Properties predicted by machine learning for real and hypothetical materials (not first-principles results).

According to ML-r2SCAN+U, Na2RaCoV2O8 [R3m, rhombohedral] has a conduction-band effective mass of 4 m0.
At the ML-r2SCAN level, Sr3P3O10F [Pnma, orthorhombic] shows a conduction-band effective mass of 0.5 m0.
At the ML-r2SCAN level, GaLa2As3 [P21, monoclinic] shows a conduction-band effective mass of 0.4 m0.
At the ML-r2SCAN level, GaBF4 [Pnma] shows a conduction-band effective mass of 0.9 m0.
At the ML-r2SCAN level, Zn4P2O9 [P21, monoclinic] shows a conduction-band effective mass of 0.4 m0.
At the ML-r2SCAN level, Ba3ZrO5 [Immm, orthorhombic] shows a conduction-band effective mass of 0.7 m0.
At the ML-r2SCAN level, Na2ZnNiO4 [C2/c, monoclinic] shows a conduction-band effective mass of 1.9 m0.
According to ML-r2SCAN+rVV10, Cu2InAlTeS3 [P1] has a conduction-band effective mass of 0.20 m0.
At the ML-r2SCAN level, ZnH4C4O4 [C2, monoclinic] shows a conduction-band effective mass of 4 m0.
At the ML-r2SCAN+rVV10 level, C7H7BO3 [Cc, monoclinic] shows a conduction-band effective mass of 4 m0.
At the ML-r2SCAN, without spin-orbit coupling, over all directions level, Sc2Ag2SO3 [P-421m, tetragonal] shows a conduction-band effective mass of 0.5 m0.
At the ML-r2SCAN+rVV10 level, C8H7CrF3N4O4S [Cc, monoclinic] shows a conduction-band effective mass of 13 m0.